Properties predicted by machine learning (not first-principles results)

monoclinic MgSbF5 [P2_1/c, no. 14] was studied in ML-r2SCAN meta-GGA, where its maximum phonon wavenumber equals 604 cm⁻¹.